According to ML-r²SCAN, In2CuSiSbPd8 (space group P4/mmm, tetragonal) has an unscreened Drude ħω_p of 4.80 eV.
At the ML-r²SCAN level, Ca3Mg7Pd4 (space group C2/m, monoclinic) shows a lowest plasmon excitation energy of 9.0 eV.
At the ML-r²SCAN+rVV10 shifted to the HSE06 gap level, SrAg2Te2 (space group Pnma, orthorhombic) shows a direct-transition absorption coefficient α(589 nm) of 6.7 per μm.
According to ML-r²SCAN+rVV10, CuAu(101) deposited on ZrO2(101) (tetragonal zirconia type) (remark: this method failed a lab check) has an adhesion work (no more than twice the surface energy of the metal) of 0.83 J/m^2.
According to ML-r²SCAN+rVV10, Ba3LaSb2O9 (space group P-3m1, trigonal) has a daylight transmittance of a 10 nm film of 91 %.
At the ML-r²SCAN level, Hf2Nb2C3 (space group C2/m, monoclinic) shows a real dielectric function ε_1(633 nm) of 3.9.
According to ML-r²SCAN+rVV10, KF(100) [Fm-3m] with a CaZn2As2(10-11) [P-3m1] overlayer has a shortest nearest-neighbour distance across the interface of 2.11 angstrom.
According to ML-r²SCAN, a neutral vacant Co site (VCo) in MoCoP (space group Pnma, orthorhombic) (under cobalt-rich conditions) has a change in net magnetic moment of -0.36 Bohr magnetons.
According to ML-r²SCAN, TaNb4Rh3 (space group P4/mmm, tetragonal) has a longitudinal speed of sound of 5.25 km/s.
According to ML-r²SCAN, ScFe (space group Pm-3m, cubic) has a F_vib(100 K) of 26.3 meV per atom.
At the ML-r²SCAN level, Cs3KF4 (space group Cmmm, orthorhombic) shows a conduction-band density-of-states effective mass of 0.52 m_0.
According to ML-r²SCAN+rVV10 shifted to the HSE06 gap, Mg4As2O (space group I4/mmm) has a n (E ∥ c, λ = 589 nm) of 3.17.
According to ML-r²SCAN, SrGa2Ge3O10 (space group P4_122, tetragonal) has a highest LO phonon frequency at Γ of 906 cm-1.
According to ML-r²SCAN, Zr3P5 (space group Cmmm, orthorhombic) has a sound velocity v_T (shear mode) of 3.79 km/s.
At the ML-r²SCAN level, MgZn2Al2 (space group I4/mmm) shows a reflection dip wavelength λ_dip of 640 nm.
According to ML-r²SCAN+U, Sr2AsO4 (space group I4_1/amd, tetragonal) has an imaginary part of the interband dielectric function at 3 eV of 0.242.